Surrogate-model predictions for possibly hypothetical materials (not calculations)

According to ML-HSE06 + spin-orbit coupling, the InₓGa₁₋ₓSb (x = 0.5625)/In₀.₁₂₅Al₀.₁₈₇₅Ga₀.₆₈₇₅Sb interface, strained to InSb (110) (remark: this method failed a lab check) has a valence band offset ΔEv (positive if lower in In₀.₁₂₅Al₀.₁₈₇₅Ga₀.₆₈₇₅Sb) of -0.02 eV.
At the ML-HSE06 + spin-orbit coupling level, the Al₀.₃₇₅Ga₀.₆₂₅P₀.₆₈₇₅Sb₀.₃₁₂₅/Cd₀.₁₈₇₅Mg₀.₈₁₂₅S₀.₉₃₇₅Te₀.₀₆₂₅ interface, strained to Si₀.₂₅Ge₀.₇₅ (110) (remark: this method failed a lab check) shows a valence band offset ΔEv (positive if lower in Cd₀.₁₈₇₅Mg₀.₈₁₂₅S₀.₉₃₇₅Te₀.₀₆₂₅) of 1.83 eV.
At the ML-HSE06 + spin-orbit coupling level, the In₀.₁₈₇₅Al₀.₅Ga₀.₃₁₂₅As/InAs₁₋ₓPₓ (x = 0.8125) interface, strained to GaAs (001) (remark: this method failed a lab check) shows a valence band offset ΔEv (positive if lower in InAs₀.₁₈₇₅P₀.₈₁₂₅) of -0.04 eV.
According to ML-HSE06 + spin-orbit coupling, the GaAs₁₋ₓSbₓ (x = 0.25)/GaAs₁₋ₓPₓ (x = 0.1875) interface, strained to InP (001) (remark: this method failed a lab check) has a valence band offset ΔEv (positive if lower in GaAs₀.₈₁₂₅P₀.₁₈₇₅) of 0.16 eV.
According to ML-HSE06 + spin-orbit coupling, the Si/GaAs interface, strained to GaAs (110) (remark: this method failed a lab check) has a valence band offset ΔEv (positive if lower in GaAs) of -0.06 eV.
According to ML-HSE06 + spin-orbit coupling, the In₀.₃₁₂₅Al₀.₅Ga₀.₁₈₇₅N/AlN interface, strained to AlN (0001) (remark: this method failed a lab check) has a valence band offset ΔEv (positive if lower in AlN) of 0.94 eV.
At the ML-HSE06 + spin-orbit coupling level, the GaAs₁₋ₓSbₓ (x = 0.5625)/Al₀.₀₆₂₅Ga₀.₉₃₇₅As₀.₆₈₇₅Sb₀.₃₁₂₅ interface, strained to In₀.₇₅Al₀.₂₅As (110) (remark: this method failed a lab check) shows a valence band offset ΔEv (positive if lower in Al₀.₀₆₂₅Ga₀.₉₃₇₅As₀.₆₈₇₅Sb₀.₃₁₂₅) of 0.10 eV.
At the ML-HSE06 + spin-orbit coupling level, Al0.625Ga0.375N/In0.3125Al0.6875N on AlN(0001) (remark: this method failed a lab check) shows a valence band offset ΔEv (positive if lower in In₀.₃₁₂₅Al₀.₆₈₇₅N) of -0.60 eV.
According to ML-HSE06 + spin-orbit coupling, Hg0.5625Cd0.4375Se/GaAs on InP(001) (remark: this method failed a lab check) has a valence band offset ΔEv (positive if lower in GaAs) of -0.37 eV.
At the ML-HSE06 + spin-orbit coupling level, the MgS/Si interface, strained to Si₀.₂₅Ge₀.₇₅ (001) (remark: this method failed a lab check) shows a valence band offset ΔEv (positive if lower in Si) of -2.15 eV.
According to ML-HSE06 + spin-orbit coupling, the InₓGa₁₋ₓSb (x = 0.25)/In₀.₅Al₀.₅As₀.₈₇₅Sb₀.₁₂₅ interface, strained to InAs (001) (remark: this method failed a lab check) has a valence band offset ΔEv (positive if lower in In₀.₅Al₀.₅As₀.₈₇₅Sb₀.₁₂₅) of 0.73 eV.
According to ML-HSE06 + spin-orbit coupling, the CdS/InₓAl₁₋ₓAs (x = 0.5625) interface, strained to GaSb (001) (remark: this method failed a lab check) has a valence band offset ΔEv (positive if lower in In₀.₅₆₂₅Al₀.₄₃₇₅As) of -1.10 eV.